Note: every value here is a machine-learned estimate of the named method's result; none was calculated or measured. Some random noise has been added.

Property: interface segregation energy (lowest-energy interface site minus semiconductor bulk site); system: the Li_i defect at the interface between a-Hf₀.₉Si₀.₁O₁.₄₅N₀.₃₆ and SiGe(100) (remark: an idealized interface; a learned potential made the glass); ML-r²SCAN value: -2.2 eV.
In the case of an interface between YIn (relaxed from COD 1539397) and Si(111) containing Ga on a host lattice site (remark: an idealized interface), the solute segregation energy (energy with the dopant at its preferred interface site less that with it in the semiconductor) from ML-r²SCAN is -1.06 eV.
In the case of an interstitial Co atom at the junction of HfSi and Ge(110) (remark: an idealized interface), the interface segregation energy (lowest-energy interface site minus semiconductor bulk site) from ML-r²SCAN is about -2.80 eV.
We report the ML-r²SCAN interfacial segregation energy (energy at the preferred interface site, taking the semiconductor interior as zero) for N occupying one Si site at the buried interface of Er-covered SiGe(100) (remark: an idealized interface) as about -4.7 eV.
ML-r²SCAN puts the bulk-to-interface transfer energy (dopant energy at the best interface site minus that in the semiconductor) for a single Au interstitial in the interfacial region of Cr₃Ga (relaxed from COD 1524415)/Si(100) (remark: an idealized interface) at -2.8 eV.
With exchange and correlation described by ML-r²SCAN, the best-site segregation energy for one Ag atom in an interstitial position in the interfacial region of a-In₀.₈Nb₀.₂O₁.₇/Si(100) (remark: an idealized interface; a learned potential made the glass) is -1.7 eV.
For the Zn/SiGe(100) interface with the Mo interstitial (remark: an idealized interface), the interface segregation energy at the ML-r²SCAN level of theory is -1.9 eV.
Turning to the W/SiGe(100) heterointerface hosting an interstitial Sc atom (remark: an idealized interface), the ML-r²SCAN bulk-to-interface transfer energy (dopant energy at the best interface site minus that in the semiconductor) amounts to -2.94 eV.
The ML-r²SCAN prediction for the bulk-to-interface transfer energy (dopant energy at the best interface site minus that in the semiconductor) of an extra O atom between lattice sites located at the Si(110)/NiP₃ boundary (remark: an idealized interface) is about -0.4 eV.
Property: interfacial segregation energy; system: Bi occupying one Ge site sitting between the LaCu₂ film and the Ge(110) surface (remark: an idealized interface); ML-r²SCAN value: -1.2 eV.
[ML-r²SCAN] The segregation energy per dopant atom for C at a site normally held by Si in the interfacial region of ScCu/Si(100) (remark: an idealized interface) is about -1.69 eV.
